Q: What does ML-r2SCAN+U give for monoclinic ReInVF6 (space group C2, No. 5)?
A: The specific heat at constant volume at 298 K is 0.412 J/g·K.

Q: What does ML-DFT (r2SCAN) give for monoclinic lutetium carbodiimide (Lu2(CN2)3) (space group C2/m, No. 12) (calculated at 300 K)?
A: The heat-carrier mean free path (median) is 44 nm.

Q: What does ML-hybrid DFT (HSE06) give for trigonal TlInSeO6 (space group P321, No. 150)?
A: The atomic volume is 11.9 A^3/atom.

Q: What does ML-DFT (r2SCAN) give for cubic Pd8C (space group Fm-3m, No. 225)?
A: The interband imaginary permittivity ε″ at 3 eV is 10.6.

Q: What does ML-DFT (r2SCAN) give for CaCu8 (space group C2/m)?
A: The imaginary permittivity ε″ at 633 nm is 9.6.

Q: What does ML-DFT (r2SCAN) give for trigonal SrScCu2As2 (space group P-3m1, No. 164)?
A: The absorption cross section per particle volume (C_abs/V) for a small sphere immersed in water, 700 to 1350 nm is 4.28 μm²/μm³.

Q: What does ML-DFT (r2SCAN) give for cubic Na3CrO4Cl (space group P-43m, No. 215)?
A: The ΔE to next CB is 0.04 eV.

Task: estimate the ML-r2SCAN with HSE06 band edges result for a Zn atom occupying a Mg lattice site (Zn_Mg) in spinel magnesium scandium sulfide (growth conditions most conducive to defect formation) (remark: further charges may be stable).
Answer: formation energy (charge +1, Fermi level at VBM) 0.30 eV